Formula	Space group	Functional	Formation energy from the elements [eV/atom]
Zn8FeY2	P4/mmm	ML-r²SCAN	-0.22
CrMo2Si	Ama2	ML-r²SCAN	-0.24
Ba12Ta6Tl3InGa2O36	P1	ML-r²SCAN	-2.81
Sr7RaP4O2	P21/m	ML-r²SCAN	-1.72